Machine-learning estimates for materials that may not exist (not simulated directly).

ML-r²SCAN with HSE06 band edges run on ReB2 contact to ZnTe (110) (remark: this method failed a lab check) finished: barrier height Φ_Bn = 0.91 eV
ML-r²SCAN with HSE06 band edges run on ZrGa2 contact to diamond (110) (remark: this method failed a lab check) finished: barrier height Φ_Bn = 4.26 eV